Machine-learning estimates, not calculations

ML-HSE06 run on cubic BN, first-neighbour pair formed by O at an interstitial site and the Ni_i defect finished: binding energy (attraction positive) for Ni_i(0) + O_i(0) → Ni_i–O_i(0) = 1.58 eV
ML-predicted HSE06 run on 4H-SiC, Be in place of one Si atom next to Zn at a Si site finished: pair binding energy at total charge -1 = 0.42 eV
surrogate HSE06 run on baddeleyite (ZrO2), Ni interstitial as a nearest neighbour of In on the Zr sublattice finished: binding energy of the -2 complex = 0.29 eV
surrogate HSE06 run on diamond cubic Si (space group Fd-3m), Mn_i-Mn_i pair finished: binding energy of the +2 complex = 0.77 eV